Estimated by a model fitted to DFT

When the Be_Si-Re_Si complex in 4H-SiC is calculated with ML-estimated HSE06, the binding energy (positive if they attract) (between neutral defects) is 3.19 eV.
When a complex of the In vacancy and As on the O sublattice at nearest-neighbour separation in bixbyite In2O3 is calculated with ML-estimated HSE06, the binding energy (positive if they attract) (Fermi level at the conduction band's bottom) is 3.09 eV.
We ran surrogate HSE06 on substitutional Sr on the Hf site as a nearest neighbour of Mn at an interstitial site in HfO2 (Pca21) and found that its binding energy (positive if they attract) (Sr_Hf(-2) + Mn_i(+4) → Sr_Hf–Mn_i(+2)) is 2.06 eV.
When a complex of a Ge_In substitution and a Na_In substitution in zinc-blende InP is calculated with ML-predicted HSE06, the pair binding energy for a Fermi level at the conduction band's bottom is 0.68 eV.
We ran surrogate HSE06 on substitutional W on the Zr site adjacent to Sb at a site normally held by Zr in Hf0.5Zr0.5O2 in hafnia's polar orthorhombic form, with Hf and Zr in alternate (001) planes and found that its reaction energy gain for Sb_Zr(+1) + W_Zr(0) → Sb_Zr–W_Zr(+1) is 0.12 eV.
When the first-neighbour pair formed by an interstitial Fe atom and S at a site normally held by Si in silicon is calculated with surrogate HSE06, the neutral binding energy is 0.96 eV.
When a single Cl interstitial next to interstitial Ni in orthorhombic Si2N2O is calculated with ML-HSE06, the pair binding energy (Cl_i(+1) + Ni_i(+1) → Cl_i–Ni_i(+2)) is -0.29 eV.
We ran ML-estimated HSE06 on a Cu atom at an interstitial site next to interstitial Cu in alpha-Al2O3 and found that its binding energy (positive if they attract) (Cu_i(+1) + Cu_i(+1) → Cu_i–Cu_i(+2)) is 0.05 eV.
When a complex of Be on the Ge sublattice and substitutional Si on the Ge site at nearest-neighbour separation in α-quartz GeO2 (P3121) is calculated with surrogate HSE06, the binding energy (positive if they attract) (Fermi level at the conduction band's bottom) is -0.02 eV.
When the Ca_Si-O_i complex in β-Si3N4 (P63/m) is calculated with ML-estimated HSE06, the binding energy for Ca_Si(-2) + O_i(-2) → Ca_Si–O_i(-4) is -1.07 eV.
When the nearest-neighbour configuration of the Mg_Sn substitutional defect and an extra H atom between lattice sites in rutile SnO2 is calculated with ML-HSE06, the binding energy (attraction positive) for Mg_Sn(-1) + H_i(+1) → Mg_Sn–H_i(0) is 1.06 eV.
We ran ML-predicted HSE06 on the nearest-neighbour configuration of the Ag_Ga substitutional defect and Cd occupying one Ga site in wurtzite GaN (P63mc) and found that its binding energy (positive if they attract) (Ag_Ga(0) + Cd_Ga(-1) → Ag_Ga–Cd_Ga(-1)) is 0.19 eV.
We ran surrogate HSE06 on one As atom in place of a host O atom paired with one Se atom in place of a host O atom at nearest-neighbour distance in rutile (TiO2) and found that its binding energy (positive if they attract) (As_O(+3) + Se_O(0) → As_O–Se_O(+3)) is 0.61 eV.
We ran ML-estimated HSE06 on Sc on the Si site beside Ca replacing a Si atom in α-quartz SiO2 and found that its binding energy with pair and constituents neutral is 2.17 eV.
When a nearest-neighbor pair of a Zn_i interstitial and As substituting for Zn in wurtzite ZnO (P63mc) is calculated with ML-estimated HSE06, the complex binding energy for total charge +1 is 0.5 eV.
When Ba on the In site paired with an In vacancy in InGaZnO4 (P2/m) (an ordered alloy) is calculated with ML-HSE06, the binding energy, neutral complex from neutral partners is 1.78 eV.
We ran ML-HSE06 on Ba on Zr's site next to W on Zr's site in monoclinic ZrO2 and found that its pair binding energy at total charge -2 is 0.2 eV.
We ran surrogate hybrid DFT (HSE06) on a B antisite on the N site adjacent to a vanadium interstitial defect in h-boron nitride and found that its association energy (positive means attraction) for n-type limit, EF = Ec is 2.52 eV.
We ran ML-predicted HSE06 on the Fe_Ga-W_Ga pair in β-Ga2O3 (C2/m) and found that its binding energy evaluated at mid-gap is 0.09 eV.
We ran ML-HSE06 hybrid DFT on a pair made of a Ga-for-S substitution and interstitial vanadium in molybdenite (MoS₂) (P6₃/mmc, no. 194) and found that its pairing energy for Ga_S⁻¹ + vanadiumᵢ⁺² -> (Ga_S-vanadiumᵢ)⁺¹ (positive if bound) is 1.41 eV.
When substitutional S on the N site immediately neighbouring Fe on the Al sublattice in wurtzite AlN is calculated with estimated HSE06, the stabilization energy of the pair in Fe_Al(-1) + S_N(+1) → Fe_Al–S_N(0) is 1.2 eV.
We ran estimated HSE06 on the 1NN complex of Ga substituting for Si with the K_i defect in SiGe, ordered as zinc blende (the real alloy is random) and found that its binding energy of the 0 complex is 0.45 eV.
When the H interstitial in the first coordination shell of a single Co interstitial in zinc-blende AlAs is calculated with surrogate HSE06, the binding energy (positive if they attract) (between neutral defects) is 2.37 eV.
We ran ML-predicted HSE06 on Na replacing an In atom paired with a Cl interstitial in CuAu-I ordered InGaAs2 (an ordered alloy) and found that its binding energy of the complex formed via Na_In(-1) + Cl_i(+1) → Na_In–Cl_i(0) is 1.14 eV.